Ni(111) on ZnTiO3(0001) (ilmenite structure); ML-r²SCAN+rVV10 (remark: this method failed a lab check); work of separation 1.3 J/m²
SrO-terminated strontium titanate (001) (cubic perovskite structure) with an iridium(001) overlayer; ML-r²SCAN+rVV10 (remark: this method failed a lab check); work of separation 1.2 J/m²
Pb(111) on PdCoO2(01−11) (delafossite structure); ML-r²SCAN+rVV10 (remark: this method failed a lab check); work of separation 1.5 J/m²
lanthanum phosphate (001) (monazite structure) with a lead(001) overlayer; ML-r²SCAN+rVV10 (remark: this method failed a lab check); work of separation 0.4 J/m²
In(101) on PdCoO2(01−12) (delafossite structure); ML-r²SCAN+rVV10 (remark: this method failed a lab check); work of separation 1.6 J/m²
calcium fluoride (111) (fluorite structure) with a ruthenium(0001) overlayer; ML-r²SCAN+rVV10 (remark: this method failed a lab check); work of separation 0.6 J/m²
diniobium carbide (01−11) (anti-CdI2 structure) with a Pt3Sn(111) overlayer; ML-r²SCAN+rVV10 (remark: this method failed a lab check); work of separation 3.8 J/m²
bismuth oxide (−101) (bismite structure) with a cadmium(0001) overlayer; ML-r²SCAN+rVV10 (remark: this method failed a lab check); work of separation 0.5 J/m²
RuAl(110) on C-ended WC(0001) (tungsten carbide structure); ML-r²SCAN+rVV10 (remark: this method failed a lab check); work of separation 5.9 J/m²
barium sulfate (001) (baryte structure) with a Cu3Au(111) overlayer; ML-r²SCAN+rVV10 (remark: this method failed a lab check); work of separation 0.5 J/m²
Ru(0001) on Mo5Si3(101) (W5Si3 structure); ML-r²SCAN+rVV10 (remark: this method failed a lab check); work of separation 4.9 J/m²
Ir(111) on VB(111) (CrB structure); ML-r²SCAN+rVV10 (remark: this method failed a lab check); work of separation 5.3 J/m²